Zn5AuPt2(114) (I4/mmm) by ML-r2SCAN → surface energy 1.09 J m-2
GaNiZr2 (Cmmm) by ML-r2SCAN → formation energy per atom -0.48 eV per atom
Sm (Fd-3m) by ML-r2SCAN → average linear thermal expansion coefficient at room temperature 8.5 10⁻⁶/K
SnSe (Cmcm) by ML-HSE06 → predicted energy band gap 0.40 eV
C (P63/mmc), isolated Hf solute atom by ML-r²SCAN+rVV10 → dissolution energy from the elemental solute 5.04 eV
SiGe(110) covered by Sc3Si5 by ML-r2SCAN → interface energy 0.67 J m-2
amorphous Al71Y19Si10 oxide by ML-r²SCAN+rVV10 (remark: a learned potential made the glass) → mass density 3.52 g/cm^3
BaPr2ZnO5 (I4/mcm) by ML-HSE06 → high-frequency dielectric constant 4.17